At the ML-r²SCAN level, LaFe2Au [P63/mmc] shows a highest plasma frequency of 3.27 eV. At the ML-r²SCAN level, Ba6ZnIn3 [P21/m] shows a highest plasma frequency of 1.53 eV. According to ML-r²SCAN, Sc2Ir4GaCr3 [P-4m2, #115] has a highest plasma frequency of 2.60 eV. At the ML-r²SCAN level, Zr2Ni5SnSi2 [Imm2] shows a highest plasma frequency of 3.22 eV. According to ML-r²SCAN, Sc5SbS5 [C2/m] has a highest plasma frequency of 3.69 eV. At the ML-r²SCAN level, Y3Au2Mg9 [Immm] shows a highest plasma frequency of 4.03 eV. At the ML-r²SCAN level, Ba3Sr3Zn2Ni3P3 [Cmcm, #63] shows a highest plasma frequency of 2.75 eV. According to ML-r2SCAN+rVV10, RuAlSb6 [C2/m, #12] has a highest plasma frequency of 2.27 eV. At the ML-r²SCAN level, Ca2Pt4Zn3In [P-4m2, #115] shows a highest plasma frequency of 4.70 eV. At the ML-r²SCAN level, Ir5C4 [P63/mmc, #194] shows a highest plasma frequency of 4.92 eV. According to ML-r²SCAN, Ti2Nb6Mo [P-1, #2] has a highest plasma frequency of 5.21 eV. At the ML-r²SCAN level, In8Pb2Sn [P-3m1, #164] shows a highest plasma frequency of 7.33 eV. According to ML-r²SCAN, CrTaB4 [Immm, #71] has a highest plasma frequency of 4.71 eV. At the ML-r²SCAN level, La3GaSi2 [Pnma] shows a highest plasma frequency of 2.02 eV. According to ML-r²SCAN, ZrMgZn [P-62m, #189] has a highest plasma frequency of 2.58 eV. According to ML-r²SCAN, ZrIr5As [P4/mmm, #123] has a highest plasma frequency of 5.23 eV. At the ML-r²SCAN level, Ca6CuAg5 [Cmmm, #65] shows a highest plasma frequency of 5.83 eV. According to ML-r2SCAN+U+rVV10, Sr2NiO3I [P4/nmm, #129] has a highest plasma frequency of 1.67 eV. According to ML-r²SCAN, ZnHf2Ga9 [P4/mmm, #123] has a highest plasma frequency of 6.27 eV. According to ML-r²SCAN, Am4Sb7S [P1] has a highest plasma frequency of 2.67 eV. At the ML-r²SCAN level, Ti6W5 [C2/m] shows a highest plasma frequency of 3.88 eV. At the ML-r²SCAN level, Nb2RhPt [P4/mmm, #123] shows a highest plasma frequency of 7.28 eV. According to ML-r²SCAN, Ca2Cu3P4 [Ibam, #72] has a highest plasma frequency of 3.74 eV. At the ML-r²SCAN level, RhV6Al [Amm2] shows a highest plasma frequency of 3.55 eV.